melt-quenched amorphous TeO2–Y2O3–SiO2 (57.1 mol% TeO2, 14.3 mol% Y2O3, 28.6 mol% SiO2) | ML-r2SCAN+rVV10 (remark: a learned potential made the glass) | average coordination number of the cations 4.7
Y6GaTe5 in C2/m, no. 12 | ML-r2SCAN+rVV10 | root-mean-square Fermi velocity 6.0 ×10⁵ m/s